Right, the ML-estimated highest Γ-point phonon frequency of I4/mcm SrGeN2 is 849 cm⁻¹. At 300 K, Zr5O2 [C2/c] has an ML-estimated highest optical phonon frequency of 410 cm⁻¹.